1. orthorhombic CaSiN₂, sulfur substituting for silicon, in the growth that favours it most: ML-r2SCAN with HSE06 band edges (remark: further charges may be stable) ΔH_f (E_F = E_VBM + E_g/2) 5.46 eV
2. Ba3MgPdO6 (space group R-3c), interstitial O, in the growth that favours it most: ML-r2SCAN with HSE06 band edges (remark: further charges may be stable) ΔH_f (E_F = E_VBM + E_g/2) 2.06 eV
3. CdTe (space group F-43m), interstitial Au, in the growth that favours it most: ML-r2SCAN+rVV10 with HSE06 band edges (remark: further charges may be stable) ΔH_f (E_F = E_VBM + E_g/2) 1.10 eV
4. ordered CdTe₀.₇₅S₀.₂₅ (space group #215), missing sulfur atom, in the growth that favours it most: ML-r2SCAN+rVV10 with HSE06 band edges (remark: further charges may be stable) ΔH_f (E_F = E_VBM + E_g/2) 1.27 eV
5. AgVO3 (space group Cm), Al on V's site: an ML model of the study of a defect (r2SCAN, against HSE06's band edges) (remark: further charges may be stable) defect formation energy (DFE) with E_F at the center of the band gap, under defect-favoring growth conditions 2.22 eV
6. ordered K₂Mg₀.₅Zn₁.₅P₁₃ (space group #139), missing phosphorus atom, in the growth that favours it most: ML-r2SCAN+rVV10 with HSE06 band edges (remark: further charges may be stable) ΔH_f (E_F = E_VBM + E_g/2) 1.68 eV
7. perovskite ZnGeO₃ (space group #62), palladium substituting for germanium: an ML model of the study of a defect (r2SCAN, against HSE06's band edges, with one trapped carrier's self-interaction removed) (remark: further charges may be stable) defect formation energy (DFE) with E_F at the center of the band gap, under defect-favoring growth conditions 0.98 eV
8. ZnGeSiO₅ (space group #7), missing germanium atom, in the growth that favours it most: ML-r2SCAN with HSE06 band edges (remark: further charges may be stable) ΔH_f (E_F = E_VBM + E_g/2) 6.48 eV
9. C8H11FeO5 (space group P21/m), O vacancy, in the growth that favours it most: ML-r2SCAN+rVV10 with HSE06 band edges (remark: further charges may be stable) ΔH_f (E_F = E_VBM + E_g/2) 1.99 eV
10. CaMg₃Si₂O₈ (space group #62), boron in an interstitial position: an ML model of the study of a defect (r2SCAN, against HSE06's band edges) (remark: further charges may be stable) defect formation energy (DFE) with E_F at the center of the band gap, under defect-favoring growth conditions 3.19 eV
11. Cu₂GaBS₄ (space group #82), silicon substituting for boron, in the growth that favours it most: ML-r2SCAN with HSE06 band edges (remark: further charges may be stable) ΔH_f (E_F = E_VBM + E_g/2) 1.34 eV
12. BaBi2O4 (space group C2/m), Cl on O's site, in the growth that favours it most: ML-r2SCAN+rVV10 with HSE06 band edges (remark: further charges may be stable) ΔH_f (E_F = E_VBM + E_g/2) 0.97 eV